Output of a DFT surrogate for real and hypothetical materials (not calculations):

## rhombohedral Dy1 Ir1 Pd1 Zn1 in #160
ML-r2SCAN meta-GGA results
width of hyperbolic range: 0.000 eV

## trigonal Cu2 Hf3 Mg1 Nb2 in #149
ML-r2SCAN meta-GGA results
Debye temperature: 273 K